Estimated by a model fitted to DFT

estimated HSE06 gives the nearest-neighbour configuration of an extra Co atom between lattice sites and a single Hf atom replacing O in monoclinic HfO2 (P21/c) (remark: shallow levels aren't counted) a transition level for +1/0 relative to the VBM of 4.13 eV.